# Output of a DFT surrogate (not first-principles results)

We ran ML-r²SCAN+U on Mg2ScSbO6 (R3) and found that its in-plane (ab) electron effective mass is 0.55 m_0. We ran ML-r2SCAN on trigonal Tl₃MgCd₂F₉ (P-3m1) and found that its in-plane (ab) electron effective mass is 0.61 m_0. When rhombohedral ordered Cs₀.₂₅K₀.₇₅NO₃ (R32) is calculated with ML-r2SCAN, the in-plane (ab) electron effective mass is 2.33 m_0. We ran ML-r²SCAN+rVV10 on NH4AgWO4 (I-4) and found that its in-plane (ab) electron effective mass is 1.35 m_0. We ran ML-r2SCAN on tetragonal Ca₉Ge₄O (I4/m) and found that its in-plane (ab) electron effective mass is 0.37 m_0. We ran ML-r2SCAN on Zn3In2S6 (R3) and found that its in-plane (ab) electron effective mass is 0.225 m_0. When Si3BN5 (P-3) is calculated with ML-r2SCAN, the in-plane (ab) electron effective mass is 0.87 m_0. When rhombohedral CoIn₂AlO₆ (R3) is calculated with ML-r²SCAN+U, the in-plane (ab) electron effective mass is 1.97 m_0. When trigonal MoN₂ (molybdenum dinitride) (P-3m1) is calculated with ML-r2SCAN, the in-plane (ab) electron effective mass is 0.59 m_0. When trigonal Ra₂SrF₆ (P-3m1) is calculated with ML-r2SCAN, the in-plane (ab) electron effective mass is 0.45 m_0. When trigonal ordered LiTa₀.₂₅Nb₀.₇₅O₂F₂ (P-3m1) is calculated with ML-r2SCAN, the in-plane (ab) electron effective mass is 1.18 m_0. When rhombohedral K₂LiRhCl₆ (R3) is calculated with ML-r2SCAN, the in-plane (ab) electron effective mass is 1.88 m_0. When trigonal BaVSeO₆ (P-31c) is calculated with ML-r2SCAN, the in-plane (ab) electron effective mass is 6.0 m_0. We ran ML-r2SCAN on LiRhS2 (P-3m1) and found that its in-plane (ab) electron effective mass is 0.53 m_0. When rhombohedral ordered K₀.₅Rb₀.₅CuAgAuS₂ (R-3m) is calculated with ML-r²SCAN+rVV10, the in-plane (ab) electron effective mass is 0.35 m_0. We ran ML-r²SCAN+rVV10 on rhombohedral KGdS₂ (R-3m) and found that its in-plane (ab) electron effective mass is 0.58 m_0.